Rough figures, taken from calculations and perturbed at random

1. orthorhombic HfO2 in Pca2_1, #29, Sc dopant on a Hf site next to a Ti dopant on a Hf site: approximate HSE06 transition level above valence band (-2/-3) 5.16 eV